A fitted model's guesses for real and hypothetical materials (not first-principles results):

We ran ML-DFT-r2SCAN on trigonal K<sub>2</sub>Ga<sub>4</sub>O<sub>7</sub> (P-31m) and found that its bulk modulus is 138 GPa. We ran ML-DFT-r2SCAN on orthorhombic Sc<sub>2</sub>PtIn (Cmcm) and found that its formation energy is -0.9 eV/atom. We ran ML-DFT-r2SCAN on W3Sb (I-42m) and found that its shear modulus is 79 GPa. We ran ML-r2SCAN+rVV10 with HSE06 band edges on Au(110)/single-layer BiOCl (remark: this method failed a lab check) and found that its electron barrier is -0.1 eV. We ran ML-r2SCAN+rVV10 on HfSiS/single-layer MoSSe (S side down) and found that its unrelaxed work of separation is 0.3 J/m². When Fm-3m Co2FeSi(111) on Fm-3m AgBr(110) is calculated with ML-r2SCAN+rVV10 with HSE06 band edges (remark: this method failed a lab check), the electron barrier is 0.6 eV. We ran ML-DFT-HSE06 on orthorhombic Mn<sub>3</sub>Sb<sub>2</sub>O<sub>4</sub>I<sub>4</sub> (Cmce) and found that its electronic permittivity is 4.4. We ran ML-DFT-r2SCAN on monoclinic Ni<sub>6</sub>Ir<sub>15</sub>Pt<sub>4</sub>Sn<sub>2</sub> (C2/m) and found that its formation energy is 0.0 eV/atom.